Machine-learning estimates for real and hypothetical materials (not calculations)

Ta2O5(111) (B-type pentoxide structure) covered by V(110) | ML-r2SCAN+rVV10 with HSE06 band edges | φBn 0.60 eV
cubic Na7Tl in Fm-3m | ML-r²SCAN | bulk elastic modulus 10.6 GPa
MoSi3 on a ZrO2 substrate, with 4.5 O/nm² at the interface | ML-r²SCAN (remark: a learned potential made the glass) | W_sep (unrelaxed) 3.03 J/m²
interface of InAlN (18.75% In) with CdZnO (18.75% Cd), pseudomorphic on GaN(0001) | ML-HSE06 with spin–orbit coupling (remark: this method failed a lab check) | valence-band edge of In0.1875Al0.8125N above that of Cd0.1875Zn0.8125O -0.48 eV
2L-CoSb2O3Cl2 | ML-r2SCAN+rVV10 (remark: this method failed a lab check) | work of separation W_sep 0.301 J/m²
interface of LaAlO3 with Ba0.5Sr0.5TiO3, pseudomorphic on LaGaO3(001) | an ML model of a dielectric-dependent hybrid with spin–orbit coupling (remark: this method failed a lab check) | conduction-band edge of Ba0.5Sr0.5TiO3 above that of LaAlO3 -1.90 eV
tetragonal Pa5Sc4In4 in I4/m | ML-r²SCAN | plasma frequency 1.71 eV
orthorhombic CoMnFe2V2O10 in Pmc21 | ML-r2SCAN+U and HSE06 | total (electronic + ionic) dielectric constant 15.7
cubic V15Ga2Ge in Im-3 | ML-r²SCAN | resistivity ρ at 300 K 141 micro-ohm cm
monoclinic LaGa3Si2Mo10Os2 in P2/m | ML-r²SCAN | estimated band-gap energy 0.00 eV
tetragonal Ba2HfO4 in I4/mmm | ML-r²SCAN | average lattice thermal conductivity κL at room temperature without isotope scattering (Boltzmann transport equation, r2SCAN) 4.6 W/m·K
tetragonal Li4MgN2 in I41/amd, (001) slab | ML-r²SCAN | ionization energy 3.02 eV
triclinic Sr5Zn6Mo2As4O10 in P-1, As_Zn + Zn_As antisite pair, charge: 0 | ML-r²SCAN | formation energy of a pair of neighbouring anti-site defects 2.80 eV
CoNi2Se in P4/nmm, neutral Se vacancy, Se-rich | ML-r2SCAN+rVV10 | formation energy E_f 2.34 eV
cubic Ca (calcium) in Im-3m, isolated Cu impurity | ML-r²SCAN | solution energy relative to the elemental solute 0.72 eV
CaY2Se4 in Cmcm, (001) surface | ML-r²SCAN | surface formation energy 0.57 J/m²
cubic Lu3NbO4S3 in P213 | ML-r²SCAN | effective mass of a hole (m*h) 2.39 mₑ
orthorhombic LiAlSSe in I212121, Mg_Al defect | ML-r2SCAN+rVV10 with HSE06 band edges (remark: further charges may be stable) | acceptor ionization energy (−1/0) 1.02 eV
Si0.51B0.4Na0.09O1.66 glass | ML-r²SCAN (remark: a learned potential made the glass) | static dielectric constant ε0 4.16
monoclinic PrCuS2(001)/orthorhombic P2O5(100) junction | ML-r2SCAN+rVV10 with HSE06 band edges (remark: 4f levels left out) | valence-band edge of PrCuS2 above that of P2O5 5.85 eV
trigonal Ca2LuZrTl4 in P-31m | ML-r²SCAN | shear elastic modulus 24.5 GPa
c-BN(110)/cubic ZnSe(110) junction | ML-r2SCAN+rVV10 with HSE06 band edges | valence-band edge of BN above that of ZnSe -1.69 eV
orthorhombic CaPtO2 in Pmna | ML-HSE | high-frequency relative permittivity 4.92
hexagonal Sr(0001) on a zinc-blende AlSb(110) substrate | ML-r2SCAN+rVV10 with HSE06 band edges (remark: this method failed a lab check) | φBn 0.86 eV